Machine-learning estimates, not calculations

4H-SiC, V_C-F_i pair by ML-estimated HSE06 -> equilibrium binding energy at mid-gap 2.82 eV